Approximate values from a learned model for known or invented materials

With ML-DFT (r2SCAN), we obtain for Ir3Ni on amorphous HfSiO4 (remark: a learned potential made the glass) a work of adhesion Wad for rigid separation of 0.98 J/m^2. Calculations on a-SiO2 covered by crystalline PtN with ML-DFT (r2SCAN) (remark: a learned potential made the glass) yield a work of adhesion Wad for rigid separation of 0.72 J/m^2. With ML-DFT (r2SCAN), we obtain for a-Al2O3 covered by Ru3Sn (remark: a learned potential made the glass) a work of adhesion Wad for rigid separation of 0.60 J/m^2. Calculations on crystalline Nb3Pt on amorphous ZrO2 with ML-DFT (r2SCAN) (remark: a learned potential made the glass) yield a work of adhesion Wad for rigid separation of 3.56 J/m^2. Calculations on a-ZrO2 covered by ZrN with ML-DFT (r2SCAN) (remark: a learned potential made the glass) yield a work of adhesion Wad for rigid separation of 2.81 J/m^2. Calculations on crystalline NbTiN2 on amorphous Al2O3 with 7 O/nm² between them with ML-DFT (r2SCAN) (remark: a learned potential made the glass) yield a work of adhesion Wad for rigid separation of 3.87 J/m^2. With ML-DFT (r2SCAN), we obtain for a-Al2O3 covered by largely disordered Zr3Zn, with 2 interfacial O atoms per nm² (remark: a learned potential made the glass) a work of adhesion Wad for rigid separation of 3.37 J/m^2. Calculations on largely disordered LaY on amorphous Al2O3 with 7 O/nm² between them with ML-DFT (r2SCAN) (remark: a learned potential made the glass) yield a work of adhesion Wad for rigid separation of 3.26 J/m^2.